ML estimates for possibly hypothetical materials.

an ML model of the study of a defect (r2SCAN, against HSE06's band edges) predicts that As at the Se position in BaPd(SeO₃)₂ (C2/c) (remark: further charges may be stable) has a ΔH_f of the defect at E_F = E_VBM + E_g/2 in its most favorable growth limit of 1.11 eV.